Estimated by a model fitted to DFT

HfO2 (space group Pca21), Cd on Hf's site next to S on O's site | ML-estimated HSE06 | pair binding energy (positive if bound) for Cd_Hf′′ + S_O^{×} -> (Cd_Hf–S_O)′′ 0.65 eV